Surrogate-model predictions

- I4₁md NbAs (103) covered by P6₃/mmc Ti (10-11): ML-r²SCAN+rVV10 W_sep 3.99 J/m2
- Pm-3m VIr₃ (100) covered by P6/mmm CoSn (10-10): ML-r²SCAN+rVV10 W_sep 4.86 J/m2
- Fm-3m Ir(111) on Cmcm FeAl6(001): ML-r²SCAN+rVV10 W_sep 5.22 J/m2
- Pmn2₁ WTe₂ (001) covered by Pm-3m HfRu (110): ML-r²SCAN+rVV10 W_sep 1.64 J/m2